crystal & symmetry & case & method & defect formation enthalpy ΔH_f [eV] \\
\hline
CaGeP2 & P21/c & neutral P-site vacancy (VP), at the P-rich extreme & ML-r2SCAN meta-GGA & 1.43 \\
Zn3Be12Sc2N12 & P-31m & neutral N-site vacancy (VN), at the N-rich extreme & ML-r2SCAN meta-GGA & 3.63 \\
LaZrNb2C3 & C2/c & neutral C-site vacancy (VC), at the C-rich extreme & ML-r2SCAN meta-GGA & 2.10 \\
Hf4TaN4 & I4/m & neutral Ta vacancy, Ta-rich & ML-r2SCAN meta-GGA & 2.07 \\
alpha-gallium germanium telluride & - & neutral Te-site vacancy (VTe), at the Te-rich extreme & ML-r2SCAN meta-GGA & 2.69 \\
Ba2As6O11 & P-1 & neutral O-site vacancy (VO), at the O-rich extreme & ML-r2SCAN meta-GGA & 2.91 \\
Zr2Al & Pnma & neutral Al-site vacancy (VAl), at the Al-rich extreme & ML-r2SCAN meta-GGA & 3.10 \\
Ca2AuAs & Amm2 & neutral As-site vacancy (VAs), at the As-rich extreme & ML-r2SCAN meta-GGA & 2.47 \\
CaPt2Zn9 & I41/amd & neutral Zn-site vacancy (VZn), at the Zn-rich extreme & ML-r2SCAN meta-GGA & 0.88 \\
Mg6BiAl(BO3)6 & R-3 & neutral Mg vacancy, Mg-rich & ML-r2SCAN meta-GGA & 8.63 \\
Mn3Th9O16 & P-3m1 & neutral O vacancy, O-rich & ML-r2SCAN meta-GGA & 6.09 \\
Er2CoSi3 & P63/mmc & neutral Si-site vacancy (VSi), at the Si-rich extreme & ML-r2SCAN meta-GGA & 2.56 \\
stannite-type CuZn2GaS4 & - & neutral Zn-site vacancy (VZn), at the Zn-rich extreme & ML-r2SCAN meta-GGA & 2.97 \\
La2NiGa & Amm2 & neutral Ga-site vacancy (VGa), at the Ga-rich extreme & ML-r2SCAN+rVV10 & 1.55 \\
C28H20N2 & P-1 & neutral N vacancy, N-rich & ML-r2SCAN meta-GGA & 2.28 \\
CoUS3 & Pnma & neutral S vacancy, S-rich & ML-r2SCAN meta-GGA & 2.35 \\